Estimates for ideal, clean interfaces

Task: estimate the ML-predicted r2SCAN+rVV10 result for tetragonal SnO2 (100)/tetragonal Ba2HfS4 (001).
Answer: work of separation W_sep 0.99 J/m^2

Task: estimate the ML-predicted r2SCAN+rVV10 result for orthorhombic Nb2C (201)/cubic YSb (100).
Answer: work of separation W_sep 2.37 J/m^2

Task: estimate the ML-predicted r2SCAN+rVV10 result for C15 MgCu2 (110)/fcc Rh (100).
Answer: work of separation W_sep 3.98 J/m^2

Task: estimate the ML-predicted r2SCAN+rVV10 result for tetragonal TiAl3 (101)/monoclinic Pt3Si (11-1).
Answer: work of separation W_sep 4.05 J/m^2

Q: What does ML-predicted r2SCAN+rVV10 give for P-6m2 WC(10-10) on Fm-3m YN(100) (remark: this method failed a lab check: work of separation)?
A: The work of separation W_sep is 1.49 J/m^2.

Q: What does ML-predicted r2SCAN+rVV10 give for tetragonal Fe2B (001)/cubic ScS (100)?
A: The work of separation W_sep is 2.83 J/m^2.

Q: What does ML-predicted r2SCAN+rVV10 give for tetragonal BaO2 (001)/orthorhombic Gd3NbO7 (010)?
A: The work of separation W_sep is 0.75 J/m^2.

Q: What does ML-predicted r2SCAN+rVV10 give for orthorhombic LaYO3 (001)/cubic RbCaF3 (110)?
A: The work of separation W_sep is 1.72 J/m^2.